Estimates for ideal, clean interfaces

Formula & Method & Remark & Result \\
\hline
Cu3Au(111) on RuO2(110) (rutile structure) & ML-estimated r2SCAN+rVV10 & this method has passed no lab check, and failed one on pairs that react & separation work 1.7 J/m² \\
CsHgF$_{3}$ (110) on silicon (100) & ML-estimated r2SCAN+rVV10 & - & ideal work of separation (W$_{sep}$) 2.05 J/m² \\